Estimates from a network trained on simulations for materials that may not exist (not simulated directly).

ML-r²SCAN run on Rb6ScSbPd2O8 in Pc finished: electron effective mass = 8.1 m0
ML-r²SCAN run on Li5UO4 in R-3 finished: electron effective mass = 1.11 m0
ML-r²SCAN run on RbTl2F3 in Immm finished: electron effective mass = 0.55 m0
ML-r²SCAN+rVV10 run on disilicon trioxide in R-3 finished: electron effective mass = 1.98 m0
ML-r²SCAN run on CaIrO4 in Pc finished: electron effective mass = 2.05 m0
ML-r²SCAN+rVV10 run on GdAlCl6 in C2 finished: electron effective mass = 22.8 m0
ML-r²SCAN+rVV10 run on CsBeCl3 in C2/m finished: electron effective mass = 0.43 m0
ML-r²SCAN+rVV10 run on Ba3As2P in P-62m finished: electron effective mass = 0.30 m0
ML-r²SCAN+U run on alluaudite-type NaMn3(HPO4)2(PO4) finished: electron effective mass = 0.49 m0
ML-r²SCAN+rVV10 run on Rb4YIn2AgCl12 in P1 finished: electron effective mass = 0.88 m0
ML-r²SCAN run on dicalcium stannate in Pbca finished: electron effective mass = 0.45 m0
ML-r²SCAN+U run on ZrTcO4 in Imma finished: electron effective mass = 1.37 m0